Estimated by a model fitted to DFT

[ML-estimated r2SCAN+rVV10] tetragonal HfSiO4(100)/cubic K2PtCl6(111) interface: work of separation = 0.58 J/m²
[ML-estimated r2SCAN+rVV10] cubic Nb(111)/tetragonal CuGaS2(103) interface (remark: this method failed a lab check: work of separation): work of separation = 3.2 J/m²
[ML-estimated r2SCAN+rVV10] R-3m PdCoO2(0001) on I4/mmm Bi2O2Se(101) (remark: this method failed a lab check: work of separation): work of separation = 2.25 J/m²
[ML-estimated r2SCAN+rVV10] RuAl(110)/VSi-terminated V3Si(001) interface (remark: this method has passed no lab check, and failed one on pairs that react): work of separation = 4.63 J/m²
[ML-estimated r2SCAN+rVV10] hexagonal LiPd(0001)/tetragonal ZrGeO4(103) interface (remark: this method failed a lab check: work of separation): work of separation = 3.45 J/m²
[ML-estimated r2SCAN+rVV10] SiO2(100) [P41212]/orthorhombic SnS(100) interface: work of separation = 1.18 J/m²
[ML-estimated r2SCAN+rVV10] orthorhombic Y3Ge4(001)/trigonal TiSe2(0001) interface: work of separation = 1.2 J/m²
[ML-estimated r2SCAN+rVV10] trigonal Sb2Te(0001)/rhombohedral Ni3C(10-14) interface: work of separation = 2.2 J/m²